Output of a DFT surrogate for known or invented materials (not simulated directly):

* Mg3Al2S6 [R3, rhombohedral]: ML-r2SCAN+rVV10 electron effective mass 0.34 mₑ
* W3Ti electrode on SiO2: ML-DFT-r2SCAN (remark: a learned potential made the glass) work of separation W_sep without relaxation 2.50 J m-2
* AlN [P6_3mc, hexagonal], (11-20) surface, from the bulk band edges: ML-DFT-r2SCAN E_vac − E_VBM 6.20 eV
* interface between ZrIr3 and c-BN(001): ML-DFT-r2SCAN interfacial energy 3.76 J m-2
* interface between ScIr and AlGaSb2(001): ML-r2SCAN with HSE06 band edges (remark: this method failed a lab check) ΦBn 0.43 eV
* Ag2SnGeS4 [Pmn2_1, orthorhombic]: ML-DFT-r2SCAN electron effective mass 0.63 mₑ
* Sb4Te3S3 [R3m, rhombohedral]: ML-r2SCAN+rVV10 B0 33.1 GPa
* Mg(0001) in contact with zinc blende-structured SiC(110): ML-r2SCAN+rVV10 (remark: this method failed a lab check) ideal work of separation 2.17 J m-2